Note: every value here is a machine-learned estimate of the named method's result; none was calculated or measured. Some random noise has been added.

The ML-estimated r2SCAN number for the segregation energy per atom (most stable interface position minus a position inside the semiconductor) of an extra Cl atom between lattice sites at the junction of Mo3Ge and Ge(110) (remark: an idealized interface) is about -2.6 eV.
Within ML-estimated r2SCAN, the interfacial dopant segregation energy for a single Se atom replacing Si in the interfacial region of amorphous SiO1.22N0.52/SiGe(001) (remark: an idealized interface; a learned potential made the glass) comes to -2.0 eV.
The best-site segregation energy that ML-estimated r2SCAN assigns to Se on a host lattice site at the interface of Si(001) with an overlayer of HfGe2 (C49) (remark: an idealized interface) is -2.10 eV.
The ML-estimated r2SCAN data give the segregation energy per atom (most stable interface position minus a position inside the semiconductor) for Li at an interstitial site at the interface of Lu3Si5 on Ge(110) (remark: an idealized interface) as -0.26 eV.
According to ML-estimated r2SCAN, the solute segregation energy (energy with the dopant at its preferred interface site less that with it in the semiconductor) for substitutional Sb at the interface of Be5Au on Si(110) (remark: an idealized interface) equals -1.15 eV.
The ML-estimated r2SCAN best-site segregation energy (interface minus semiconductor interior) for the F_i defect at the buried interface of amorphous Lu0.8Ti0.2O1.6-covered Si(001) (remark: an idealized interface; a learned potential made the glass) is about -2.2 eV.
Method: ML-estimated r2SCAN; property: interface segregation energy (referenced to the dopant inside the semiconductor, negative if the best interface site attracts it); structure: an interface between Ni2Ga3 and Si(001) containing one Sb atom in place of a host Si atom (remark: an idealized interface); value: -0.4 eV.
We consider Te at a site normally held by Si at the buried interface of Y2Au-covered Si(110) (remark: an idealized interface), for which the ML-estimated r2SCAN bulk-to-interface transfer energy (dopant energy at the best interface site minus that in the semiconductor) is about -3.2 eV.
In ML-estimated r2SCAN, the dopant segregation energy (best interface site relative to the semiconductor interior, negative if the interface is preferred) associated with the Nb interstitial located at the Si(001)/ScGe boundary (remark: an idealized interface) is -2.54 eV.
The segregation energy (negative when the best interface site is more stable than a site inside the semiconductor) that ML-estimated r2SCAN assigns to H at an interstitial site sitting between the Na film and the Ge(111) surface (remark: an idealized interface) is -1.75 eV.
For reference, the ML-estimated r2SCAN interfacial dopant segregation energy for the Mg_Si substitutional defect at the interface that SiGe(001) forms with Gd (remark: an idealized interface) is -2.1 eV.
Evaluating the best-site segregation energy for the Zr5Ge3/SiGe(110) heterointerface hosting interstitial Hf (remark: an idealized interface) with ML-estimated r2SCAN gives -2.6 eV.
ML-estimated r2SCAN predicts the segregation energy (negative when the best interface site is more stable than a site inside the semiconductor) for N substituting for Si located at the Si(001)/NbGe2 (CrSi2 type) boundary (remark: an idealized interface) to be -2.33 eV.
For a system consisting of the Fe interstitial in the interfacial region of Cr (bcc)/Si(001) (remark: an idealized interface), the ML-estimated r2SCAN segregation energy (minimum dopant energy over interface sites minus its energy within the semiconductor) is about -2.0 eV.
